Machine-learning estimates for possibly hypothetical materials

At the ML-r²SCAN+rVV10 level, Np3PbCs3S8 (R3, No. 146) shows a formation energy of -1.69 eV atom⁻¹. According to ML-HSE06, N on Te's site in SnPbTe (Pca21) (remark: further charges may be stable) has an ε(1−/0) − Ev of 0.00 eV. At the ML-HSEsol level, Hf3As2Se9 (P31m, No. 157) (remark: without LO-TO splitting) shows a maximum zone-center phonon frequency (no LO-TO splitting) of 253 cm-1. At the ML-r²SCAN+rVV10 with HSE06 band edges level, the A15 Nb3Au (100)/cubic GeTe (110) interface (remark: this method failed a lab check) shows an electron barrier height of 0.37 eV. At the ML-HSE06 level, Sn-site Mn (Mn_{Sn}) in SnAu2K2S4 (P-1, No. 2) (remark: further charges may be stable) shows an ε(1−/0) − Ev of 0.87 eV. According to ML-r²SCAN+rVV10, bilayer Pt2SbTe2 (remark: this method failed a lab check) has a separation work of 0.559 J m⁻². At the ML-r2SCAN level, a dilute S solute in Ag (P63/mmc) shows a dissolution energy from the elemental solute of 0.35 eV. At the ML-r²SCAN+rVV10 with HSE06 band edges level, wurtz-stannite Cu2ZnSiS4 (110) deposited on cubic SrTiO3 (110) shows a valence-band edge of Cu2ZnSiS4 above that of SrTiO3 of 2.05 eV. At the ML-r2SCAN level, ScBiSr2O6 (Fm-3m, No. 225) shows an ε_inf of 4.35. According to ML-r²SCAN+rVV10, monolayer arsenene contacted by ZrN (100) has an unrelaxed separation energy per unit area of 1.34 J m⁻². According to ML-r²SCAN+rVV10 with HSE06 band edges, the hexagonal NbSe2 (0001)/cubic In2O3 (100) interface (remark: this method failed a lab check) has an electron barrier height of 0.31 eV. At the ML-HSE06 level, FeAs3 (P-43m, No. 215) shows a predicted bandgap energy of 0.12 eV.